Approximate values: calculated results with some random noise added.

For the migration barrier (along [0 0 1]) for diffusion of Ti-site W via Ti vacancies in rutile titanium dioxide (q=-2), the approximate r²SCAN value is about 2.60 eV.
Applied to Ge on Al's site next to interstitial H in wurtzite AlN (P63mc), approximate r²SCAN gives the transition level above valence band (0/-2) as 4.0 eV.
Next is interstitial H in CaF2 (Fm-3m), where approximate r²SCAN puts the metastable transition level above valence band (+1/0) at about 5.26 eV.
Evaluating the transition level above valence band (-1/-3) for a pair made of Hf-site Ba and Hf-site La in monoclinic hafnia (P21/c) (remark: the host may rearrange around Ba_Hf–La_Hf(-1)) with approximate r²SCAN gives 1.0 eV.
For the hole barrier from the first layer into the second of the Pb0.5Ca0.5SnO3–KSb0.75Nb0.25O3 heterointerface, coherently strained to (001)-oriented PrScO3, approximate dielectric-dependent hybrid with spin–orbit coupling yields 0.86 eV.
In the case of a pair made of As-site C and interstitial H in zinc-blende aluminum arsenide, the binding energy (positive if they attract) (Fermi level at mid-gap) from approximate HSE06 is 1.85 eV.
For a pair made of Si-site Al and O-site S in low quartz (silica), the transition level above valence band (+2/+1) at the approximate r²SCAN level of theory is 0.56 eV.
The value we adopt for the approximate r²SCAN metastable transition level above valence band (-1/-2) of a pair made of Ga-site Ca and a vacant Ga site in hexagonal gallium nitride (remark: the host may rearrange around Ca_Ga–v_Ga(-1); Ca_Ga–v_Ga can rearrange into a lower defect) is 1.28 eV.
